Surrogate-model predictions

* Pr(0001) (P6_3/mmc) on Fe2B(101) (I4/mcm): ML-estimated r2SCAN+rVV10 W_sep 3.07 J m⁻²
* TaC(100) (Fm-3m) on NbRu(110) (P4/mmm): ML-estimated r2SCAN+rVV10 W_sep 3.62 J m⁻²
* MnSb(10-10) (P6_3/mmc) on ScAl3(111) (Pm-3m): ML-estimated r2SCAN+rVV10 W_sep 1.61 J m⁻²
* TiGe2(010) (Fddd) on PrN(100) (Fm-3m): ML-estimated r2SCAN+rVV10 (remark: this method failed a lab check: work of separation) W_sep 1.25 J m⁻²
* Sr2NBr(10-11) (R-3m) on Mg2SiO4(100) (Pnma): ML-estimated r2SCAN+rVV10 W_sep 0.9 J m⁻²
* TiC(100) (Fm-3m) on V3Sn(100) (Pm-3n): ML-estimated r2SCAN+rVV10 W_sep 3.09 J m⁻²
* NiAs(10-11) (P6_3/mmc) on Ti2AlN(0001) (P6_3/mmc): ML-estimated r2SCAN+rVV10 W_sep 4.52 J m⁻²
* Nb4N5(001) (I4/m) on V3Si(110) (Pm-3n): ML-estimated r2SCAN+rVV10 W_sep 3.98 J m⁻²